As1 Co1 O6 Sb1 [P-31c]; ML-r²SCAN+U; mean electron mass 0.34 electron masses
(C10H10B2I)(AsF6) [C2/m]; ML-r²SCAN+rVV10; mean electron mass 3.2 electron masses
Ag1 H6 Rb2 Rh1 [P-1]; ML-r2SCAN; mean electron mass 0.82 electron masses
Ge3 N2 O3 [Cm]; ML-r2SCAN; mean electron mass 0.32 electron masses
MnGa2Bi4Se9S [P21212]; ML-r2SCAN; mean electron mass 0.40 electron masses
Ac1 Br1 Cl1 F1 [R3m]; ML-r²SCAN+rVV10; mean electron mass 0.61 electron masses
Al1 As3 Sr3 [Pnma]; ML-r2SCAN; mean electron mass 0.40 electron masses
Br8 H2 K1 Os1 [P-1]; ML-r²SCAN+rVV10; mean electron mass 5.5 electron masses
Li2 Mg2 Te3 [Cmcm]; ML-r2SCAN; mean electron mass 0.42 electron masses
Cs4 O12 Zr5 [R-3m]; ML-r²SCAN+rVV10; mean electron mass 1.27 electron masses
Ac1 Cs2 H6 Na1 [Pc]; ML-r2SCAN; mean electron mass 0.80 electron masses
Cd1 F12 Sb2 [P-1]; ML-r²SCAN+rVV10; mean electron mass 0.69 electron masses
In1 Np1 O4 [P4/mmm]; ML-r2SCAN; mean electron mass 2.60 electron masses
Br1 F5 O4 P2 [P-1]; ML-r²SCAN+rVV10; mean electron mass 9.2 electron masses
Si2MoWO7 [P21/c]; ML-r²SCAN+U; mean electron mass 2.9 electron masses
Ba2 I1 O6 Ta1 [C2/m]; ML-r2SCAN; mean electron mass 0.74 electron masses
Ca3 Ge1 O5 [P-43m]; ML-r2SCAN; mean electron mass 0.46 electron masses
Ca1 Mn3 O10 [P1]; ML-r²SCAN+U+rVV10; mean electron mass 16.2 electron masses
In2 Se4 Sr1 [Fddd]; ML-r²SCAN+rVV10; mean electron mass 0.245 electron masses
LuY2CuO6 [P-1]; ML-r2SCAN; mean electron mass 2.08 electron masses
Li3Al3Te2Se3S [P21]; ML-r2SCAN; mean electron mass 0.48 electron masses
C15H13Br3O4 [C2/m]; ML-r²SCAN+rVV10; mean electron mass 6.8 electron masses
F6 Ge1 Rb1 Tl1 [P312]; ML-r2SCAN; mean electron mass 0.93 electron masses
Bi2 O6 Sr3 [I4/mmm]; ML-r2SCAN; mean electron mass 0.45 electron masses